| compound | space group | method | reflectance at 633 nm [%] |
|---|---|---|---|
| PuAsCl | R-3m, No. 166 | ML-r2SCAN+rVV10 | 31.9 |
| Mg2Ni3ZnAl4 | P-4m2 | ML-r²SCAN | 65.3 |